Learned estimates of DFT results for known or invented materials (not first-principles results)

1. AlSb₀.₃₁₂₅As₀.₆₈₇₅/GaSb₀.₄₃₇₅As₀.₅₆₂₅ heterostructure, strained to GaAs (001): ML-HSE06 + SOC predicted bandgap of GaAs₀.₅₆₂₅Sb₀.₄₃₇₅ 0.9 eV
2. LaAlV₉P₁₄ (Im-3m, No. 229): ML-r²SCAN S-wave velocity VS 4.2 km s⁻¹
3. Cr₄Si (I4/m, No. 87): ML-r²SCAN magnetic moment per atom 0.00 Bohr magnetons per atom
4. La₂GeGa₅ (Cmcm, No. 63): ML-r²SCAN density 6.6 g/cc
5. Cs₂TlZn₂F₇ (I4/mmm, No. 139): ML-r²SCAN shifted to the HSE06 gap α_dir(589 nm) 0 per μm
6. La₃Cu₄Zn₂ (C2/m, No. 12): ML-r²SCAN lowest Drude plasma frequency 3.6 eV
7. Sc₃CuO₂S₃ (Pnma, No. 62): ML-r²SCAN electron effective mass including polaronic renormalisation 3.0 m₀
8. SrAuO2 (Pmn21): ML-r²SCAN+rVV10 and r²SCAN energy-harvesting figure of merit FOM_max 3.8 GPa